Estimates, from a fitted model

Columns: ML-estimated electrical resistivity [μΩ cm]; ML-estimated mean atomic volume [Å³ per atom]; ML-estimated Young's modulus [gigapascals]; ML-estimated fusion temperature [kelvin]; ML-estimated thermal conductivity k [W/(m K)]
TaPdSi is 140 14.76 241 2100 9.7
Li2SrMo2N2 is 100 14.88 118 1400 5.7
CaSb$_3$Ru is 120 24.1 88 1300 6.1
FeSi$_7$ is 90 14.84 219 1300 9.4
cubic Ce$_3$V$_{0.2}$In$_{0.8}$O$_{0.87}$ (#221) is 100 25.1 89 1500 1.70
GeAu is 20 18.70 78 680 37.7
Ce$_2$B$_5$ is 57 12.76 238 2500 21.9
Eu2AgGa3 is 90 23.7 73 1100 9.6
TiAl12 is 28 17.05 113 1000 30.4
Zr2PbN is 49 17.71 146 2000 19.1
Mn$_8$P is 190 12.18 203 1500 5.4
Y$_4$AuCd is 110 27.2 74 1300 2.84
LaCoSb$_3$ is 90 24.3 111 1400 6.2
Tm$_2$Lu$_2$MgAg$_2$Ge$_4$ is 64 20.4 128 1700 10.1
monoclinic Ca$_2$GeIr$_2$ (#15) is 80 20.8 105 1600 7.5
CrPdGa is 77 14.42 132 1400 13.1
Ti$_{0.8}$Sn$_{0.2}$ is 100 17.76 128 1700 3.88
LiRu2 is 27 14.22 158 1600 33.9
HoSi2Ru is 100 16.91 180 1900 11.1
CeAgSi$_3$ is 68 19.06 128 1400 11.9
CoSn$_3$ is 57 20.8 117 960 14.2
EuOs$_4$P$_{12}$ is 695 15.58 246 1800 7.1
GdCo4Ge3P9 is 260 15.15 215 1400 5.1
LaZnSn is 110 26.1 101 1500 2.62